Crystal, Symmetry, Method, Result
tetragonal Ga5 Ni1 Si4, P4/mmm, ML-DFT-r2SCAN, mean interband ε2 from 800 to 2500 nm 53.7
orthorhombic B4 Ba3 Be4 O21 Si4, Pmn21, ML-r²SCAN shifted to the HSE06 gap, Abbe number 83